ML-r2SCAN+U gives monoclinic K3Cr(PO4)2 (C2/m) a Debye temperature ΘD based on the mean phonon frequency ⟨ω⟩ of 828 K.
ML-r2SCAN gives Ca2Cu2C3N (Cmcm) a Debye temperature ΘD based on the mean phonon frequency ⟨ω⟩ of 732 K.
ML-r2SCAN+U+rVV10 gives trigonal ZnO2 (P-3m1) a Debye temperature ΘD based on the mean phonon frequency ⟨ω⟩ of 665 K.
ML-r2SCAN gives Ta2MnOsSn2 (I-42d) a Debye temperature ΘD based on the mean phonon frequency ⟨ω⟩ of 304 K.
ML-r2SCAN gives rhombohedral Ba3Cr2S6 (R-3c) a Debye temperature ΘD based on the mean phonon frequency ⟨ω⟩ of 349 K.
ML-r2SCAN+rVV10 predicts that trigonal MnFeH24C24O7 (P312) has a Debye temperature ΘD based on the mean phonon frequency ⟨ω⟩ of 2153 K.
ML-r2SCAN gives pyrite PtN2 a Debye temperature ΘD based on the mean phonon frequency ⟨ω⟩ of 1033 K.
ML-r2SCAN+rVV10 predicts that orthorhombic Ba2MnTeO2 (Pnma) has a Debye temperature ΘD based on the mean phonon frequency ⟨ω⟩ of 354 K.
ML-r2SCAN predicts that Y(CH3ON)2(HCO2)3 (C2) has a Debye temperature ΘD based on the mean phonon frequency ⟨ω⟩ of 1933 K.
ML-r2SCAN gives triclinic Cu3NiSe2S2 (P-1) a Debye temperature ΘD based on the mean phonon frequency ⟨ω⟩ of 337 K.
ML-r2SCAN+rVV10 gives La2CdSnTe3S (Cm) a Debye temperature ΘD based on the mean phonon frequency ⟨ω⟩ of 208 K.
ML-r2SCAN+rVV10 predicts that RbOH (P21/m) has a Debye temperature ΘD based on the mean phonon frequency ⟨ω⟩ of 1238 K.
ML-r2SCAN+U+rVV10 predicts that hexagonal AlO2 (P6_3mc) has a Debye temperature ΘD based on the mean phonon frequency ⟨ω⟩ of 950 K.
ML-r2SCAN+U predicts that monoclinic Mg17Mn3V5O25 (Cm) has a Debye temperature ΘD based on the mean phonon frequency ⟨ω⟩ of 720 K.
ML-r2SCAN gives orthorhombic HoYS3 (Pnma) a Debye temperature ΘD based on the mean phonon frequency ⟨ω⟩ of 364 K.
ML-r2SCAN predicts that monoclinic Mg2ScVTe6 (P2_1/c) has a Debye temperature ΘD based on the mean phonon frequency ⟨ω⟩ of 248 K.